Rough figures, taken from calculations and perturbed at random

approximate HSE06 run on wurtzite AlN, substitutional silicon on the aluminum sublattice beside substitutional magnesium on the aluminum sublattice finished: binding energy (positive if they attract) (between neutral defects) = 5.71 eV
approximate HSE06 run on sapphire (Al2O3), Hf_Al-V_O complex finished: -1/-2 charge-state transition energy above the VBM = 7.01 eV
approximate HSE06 run on argutite (GeO2), N substituting for O with one H atom in an interstitial position as its nearest neighbour (remark: N_O–H_i(+6) can rearrange into a lower defect; N_O–H_i(+6) may not be converged; the host may rearrange around N_O–H_i(+6); N_O(+5) can rearrange into a lower defect; N_O(+5) may not be converged; the host may rearrange around N_O(+5)) finished: pair binding energy for a Fermi level at the valence band's top = -0.88 eV
approximate HSE06 run on Ge-I, Sb on Ge's site next to a vacancy of Ge finished: transition level above valence band (-2/-3) = 0.49 eV
approximate HSE06 run on zinc-blende CdTe, complex of one H atom in an interstitial position and interstitial H at nearest-neighbour separation finished: binding energy (positive if they attract) (Fermi level at mid-gap) = 1.43 eV
approximate HSE06 run on monoclinic ZrO2, complex of hafnium in place of one zirconium atom and an oxygen atom at an interstitial site finished: energy released by the reaction Hf_Zr(0) + O_i(0) → Hf_Zr–O_i(0) = -0.1 eV
approximate r2SCAN run on SiGe (space group F-43m), Hf interstitial, q = +1, ordered zinc-blende, unpaired electrons: 3 (remark: If the spin changes on the way, to 1 unpaired electrons, the barrier in r2SCAN could be as low as 1.88 eV; If the spin changes on the way, to 1 unpaired electrons, the barrier in HSE06 could be as low as 1.95 eV) finished: migration barrier (in all three dimensions) = 2.33 eV
approximate HSE06 run on CuAu-I ordered InGaAs2, one Be atom in place of a host Ga atom with a single As vacancy as its nearest neighbour, an ordered alloy finished: neutral complex dissociation energy = 1.09 eV
approximate HSE06 run on zircon, ZrSiO4, nearest-neighbour pair of a single O vacancy and the N-on-O substitution finished: ε(-1/-3) − E_V = 6.57 eV
approximate r2SCAN run on Ga2O3, Ni in interstitial configuration carrying total charge +1, β-phase, unpaired electrons: 1 finished: migration barrier (along [0 1 0]) = 0.27 eV
approximate HSE06 run on romarchite (SnO), V_O defect in the first coordination shell of a vacancy on the O sublattice finished: +2/0 ionization level above the VBM = -0.32 eV
approximate HSE06 run on diamond cubic Si (space group Fd-3m), substitutional B on the Si site directly beside one Zn atom in place of a host Si atom (remark: at or just beyond a band edge in HSE06) finished: transition level above valence band (-2/-3) = 1.26 eV